# Surrogate-model predictions for materials that may not exist

ML-r2SCAN+rVV10 run on PbHfO4 [P2/c], (100) surface finished: γ_surf = 1.39 J/m²
ML-r2SCAN run on LiAlS₂(011) surface [Pna2₁] finished: γ_surf = 0.64 J/m²
ML-PBEsol run on WBeSi(202̄3) surface [P6₃/mmc] finished: γ_surf = 1.93 J/m²
ML-r2SCAN+rVV10 run on Th₂CrMoO₁₀(101̄) surface [P2₁/c] finished: γ_surf = 0.71 J/m²
ML-r2SCAN run on InMo₃N₅(130) surface [Cmcm] finished: γ_surf = 1.47 J/m²
ML-r2SCAN run on K₃InF₆(100) surface [Pn3̄] finished: γ_surf = 0.34 J/m²
ML-r2SCAN run on Er3CuAl3P2 [P-62m], (10-10) surface finished: γ_surf = 1.22 J/m²
ML-r2SCAN run on Hf2AuC [P63/mmc], (10-10) surface finished: γ_surf = 1.72 J/m²